HfPo3S8 (R-3m), at 300 kelvin; ML-r2SCAN+rVV10; frequency at 50% cumulative lattice thermal conductivity 31 1/cm
Ca2VIrO6 (P2_1/c), at 300 kelvin; ML-r2SCAN+U; frequency at 50% cumulative lattice thermal conductivity 78 1/cm
SrAl2Te3S (P1), at 300 kelvin; ML-r2SCAN; frequency at 50% cumulative lattice thermal conductivity 32 1/cm
ScSBr (Pmmn), at 300 kelvin; ML-r2SCAN+rVV10; frequency at 50% cumulative lattice thermal conductivity 68 1/cm